Output of a DFT surrogate for possibly hypothetical materials (not calculations).

ML-r2SCAN meta-GGA predicts that U3PtGa3 [C2/m] has an interband ε2 (0.5 eV) of 61.
ML-r2SCAN meta-GGA gives CoPt2Cu [Cmmm] an interband ε2 (0.5 eV) of 62.
ML-r2SCAN meta-GGA gives Sc2Pd2In3 [C2/m] an interband ε2 (0.5 eV) of 63.
ML-r2SCAN meta-GGA predicts that tetragonal calcium nickel iridium germanide Ca2NiIr3Ge4 [P-4m2, No. 115] has an interband ε2 (0.5 eV) of 83.
ML-r2SCAN+rVV10 predicts that orthorhombic nickel indium oxide Ni2InO [Cmcm, No. 63] has an interband ε2 (0.5 eV) of 37.2.
ML-r2SCAN meta-GGA predicts that orthorhombic intermetallic W5Li3 [Cmmm, No. 65] has an interband ε2 (0.5 eV) of 44.7.
ML-r2SCAN meta-GGA predicts that hexagonal intermetallic Sc2ZrZn6 [P6/mmm, No. 191] has an interband ε2 (0.5 eV) of 44.3.
ML-r2SCAN meta-GGA gives Y6Co5Sn [P-3] an interband ε2 (0.5 eV) of 42.7.
ML-r2SCAN meta-GGA gives Mg5Si15Ni20Se6S4 [P-4m2] an interband ε2 (0.5 eV) of 32.6.
ML-r2SCAN meta-GGA gives Sr2GaSnN [P21/m] an interband ε2 (0.5 eV) of 0.88.
ML-r2SCAN meta-GGA gives Ag8In4Ga [Pmm2] an interband ε2 (0.5 eV) of 148.
ML-r2SCAN meta-GGA predicts that monoclinic YAlZn2Fe3Au2 [C2, No. 5] has an interband ε2 (0.5 eV) of 78.
ML-r2SCAN meta-GGA predicts that tetragonal intermetallic Ti2Pd9Zn [P4/mmm, No. 123] has an interband ε2 (0.5 eV) of 30.3.
ML-r2SCAN meta-GGA predicts that tetragonal titanium tin nitride Ti4Sn2N [I4/mmm, No. 139] has an interband ε2 (0.5 eV) of 60.
ML-r2SCAN meta-GGA gives tetragonal intermetallic Fe5CuZn4 [P4/mmm, No. 123] an interband ε2 (0.5 eV) of 56.
ML-r2SCAN meta-GGA predicts that hexagonal Cr4NiGeN2 [P-6m2, No. 187] has an interband ε2 (0.5 eV) of 50.
ML-r2SCAN meta-GGA gives hexagonal Nb4GdC2O [P-6m2, No. 187] an interband ε2 (0.5 eV) of 59.
ML-r2SCAN meta-GGA predicts that rhombohedral Zn6Fe6Cu3Pd19W [R3m, No. 160] has an interband ε2 (0.5 eV) of 88.
ML-r2SCAN meta-GGA gives rhombohedral intermetallic Li8Hg2Sn [R-3m, No. 166] an interband ε2 (0.5 eV) of 49.
ML-r2SCAN meta-GGA gives MoIn4Sb [P21] an interband ε2 (0.5 eV) of 48.
ML-r2SCAN meta-GGA gives SrMgAg12Ge2 [P4/mmm] an interband ε2 (0.5 eV) of 100.
ML-r2SCAN meta-GGA gives trigonal Sr3Al10Ga8Ag14Sb3 [P-3m1, No. 164] an interband ε2 (0.5 eV) of 76.
ML-r2SCAN meta-GGA predicts that orthorhombic intermetallic NbPd6Al5 [Cmmm, No. 65] has an interband ε2 (0.5 eV) of 74.
ML-r2SCAN meta-GGA gives Sc4InSe2 [Cmcm] an interband ε2 (0.5 eV) of 47.
ML-r2SCAN meta-GGA gives orthorhombic Y3Mg2La2CuAl [Amm2, No. 38] an interband ε2 (0.5 eV) of 74.
ML-r2SCAN meta-GGA predicts that ScHf2TiP4 [P2/m] has an interband ε2 (0.5 eV) of 36.5.
ML-r2SCAN meta-GGA predicts that rhombohedral Sc4ZnGe2P2Au24 [R-3m, No. 166] has an interband ε2 (0.5 eV) of 96.
ML-r2SCAN meta-GGA gives tetragonal intermetallic Mg2ZnMn [P4/mmm, No. 123] an interband ε2 (0.5 eV) of 73.
ML-r2SCAN+rVV10 predicts that monoclinic Ba2GeSbAs [P2_1/m, No. 11] has an interband ε2 (0.5 eV) of 6.4.
ML-r2SCAN meta-GGA predicts that rhombohedral intermetallic Mg4AgGa [R-3m, No. 166] has an interband ε2 (0.5 eV) of 92.
ML-r2SCAN meta-GGA predicts that rhombohedral intermetallic La5Yb6Ga4Cu23 [R-3m, No. 166] has an interband ε2 (0.5 eV) of 131.
ML-r2SCAN meta-GGA predicts that La5Ir2Hg2 [Cmce] has an interband ε2 (0.5 eV) of 86.